A machine-learned model estimated all of the following values to approximate the stated functional; they are not calculations or measurements. Some random noise has been added.

The entry for the La-Mg pair ($\mathrm{La_{Ge}}$–$\mathrm{Mg_{Ge}}$) in diamond-cubic Ge records the ML-HSE06 hybrid DFT binding energy (positive = bound) for neutral defects as 2.12 eV.
Next is the complex formed by a substitutional manganese dopant and a substitutional lithium dopant in diamond-cubic germanium (Fd-3m), where ML-HSE06 hybrid DFT puts the E_bind (positive means attraction) for neutral pair from neutral constituents at 1.1 eV.
Going by ML-HSE06 hybrid DFT, the binding energy E_b for neutral defects (energy cost of separating the pair) for a pair made of a platinum interstitial defect and a substitutional titanium impurity (Pt_i–Ti_Ge) in α-Ge should be 1.92 eV.
The ML-HSE06 hybrid DFT data give the E_bind (neutral pair from neutral constituents, positive if bound) for the F_Si–Nᵢ pair in zincblende Si₀.₅Ge₀.₅ (an ordered alloy) as 1.9 eV.
Applied to the Sn–Pd complex (Sn_Ge–Pd_i) in diamond-cubic Ge (Fd-3m), ML-HSE06 hybrid DFT gives the binding energy (positive if they attract) (between neutral defects) as 0.00 eV.
ML-HSE06 hybrid DFT puts the E$_b$ for neutral pair from neutral constituents (positive = bound) for an antimony–sodium defect pair (Sb$_{Si}$–Na$_{i}$) in Si-I at about 0.02 eV.
The binding energy (positive if they attract) (between neutral defects) for the zinc-platinum pair (Zn_Si–Pt_i) in zinc blende SiGe (F-43m, No. 216, alloy with ordered site occupancy), according to ML-HSE06 hybrid DFT, is about 1.45 eV.
Within ML-HSE06 hybrid DFT, the binding energy (positive if they attract) (between neutral defects) for Na on Ge's site next to Nb on Ge's site in diamond-cubic Ge (Fd-3m) comes to 2.5 eV.
Question: For a vacancy decorated with three Sn on adjacent substitutional sites in diamond-cubic Ge (Fd-3m) after capturing the Mn interstitial (remark: all defects neutral), what is the binding energy of the added interstitial in ML-HSE06 hybrid DFT? Answer: 2.1 eV.
ML-HSE06 hybrid DFT puts the pair binding energy (> 0 is attractive) for neutral defects for a W dopant on a Si site next to Ta at an interstitial site (W_Si–Ta_i) in zinc-blende SiGe (alloy with ordered site occupancy) at about 2.45 eV.
Our ML-HSE06 hybrid DFT estimate of the E_bind (neutral defects, isolated defects minus complex) for an Y atom occupying a Ge lattice site next to an O atom occupying a Ge lattice site in zinc-blende SiGe (F-43m, No. 216, an ordered alloy) is 3.85 eV.
Note that the ML-HSE06 hybrid DFT binding energy of the complex (neutral pair from neutral constituents, positive means attraction) for F<sub>Si</sub>–Cu<sub>Ge</sub> in zincblende SiGe (long-range-ordered alloy) is 1.71 eV.
Question: For Ge (germanium) containing Cr at an interstitial site attached to a complex of one vacancy and one Mg on adjoining lattice sites (remark: all defects neutral), what is the incremental interstitial binding energy in ML-HSE06 hybrid DFT? Answer: about 2.34 eV.
Based on ML-HSE06 hybrid DFT, the total association energy (energy released when the vacancy and all dopants come together, all species neutral) for the As3BeV cluster in α-germanium is estimated at 5.67 eV.
